Estimates, from a fitted model

Table. ML-estimated highest optical mode frequency [meV].
Cu0.8Rb0.2S2 = 60.5
Tm4Zn2Ru3S14 = 49.8
HTiNO = 264
SrCd2TeO6 = 87.3
EuCr3(GaO3)4 = 91.9
CsLa3F10 = 55.0
KAlH2CO5 = 373
Zn2TeP2Se5 (No. 148) = 60.4
Ho3SnC = 49.1
Na4La4TiS10 = 46.4
potassium yttrium borohydride = 311
K2NaGa0.99La0.01F6 (No. 225) = 68.8
Cu1.11Ag0.74Zn1.1SnS4.1 = 44.2
PrVS4 (No. 141) = 59.4
NaH4ClS4 = 299
SmH7C5Se2 = 413